Estimates, from a fitted model

For each compound: ML-estimated formation enthalpy per atom [eV/atom]; ML-estimated mean atomic volume [Å^3]
ThPd2: -0.93 20.3
ThH8O8: -1.36 9.21
ThGe2: -0.62 22.9
Mg3Po2Cl10: -1.48 26.0
PuCe4: -0.09 31.4
Fe2UO6: -2.42 11.74
Cs3ThCl7: -2.44 36.3
Pa4PbO11: -3.55 13.94
K2O10PuRe2: -2.28 16.60
Nb3Ni3Np2Sn6: -0.40 20.0
CuPu3Sm: -0.15 25.9
UTl: -0.03 26.1
Yb5ThGe5: -0.84 23.4
UGd2O6: -3.71 13.90
ThCd: -0.21 27.9
monoclinic UWO6 (P21/c): -2.67 15.83
actinium fluoride (AcF3): -4.44 15.34